Machine-learning estimates, not calculations

Formula  Case  Theory  Remark  0/-2 level relative to the VBM [eV]
monoclinic HfO2  S-on-O substitution directly beside substitutional Cd on the Hf site  ML-estimated HSE06  shallow levels aren't counted  2.59